Estimated by a model fitted to DFT

zinc-blende GaAs, nearest-neighbor pair of a H interstitial and Be substituting for Ga / ML-estimated HSE06 (remark: shallow levels aren't counted) / thermodynamic 0/-2 level above the valence band 1.34 eV
quartz-type GeO2, O vacancy paired with a Cu interstitial / surrogate HSE06 / complex binding energy for total charge +1 0.67 eV
HfO2 in P21/c, mobile interstitial Pd [+4], monoclinic / surrogate HSE06 / migration enthalpy 3.6 eV
cubic Y2O3, Sc_Y-Zr_Y complex / ML-estimated HSE06 / binding energy (Fermi level at the conduction band's bottom) -0.01 eV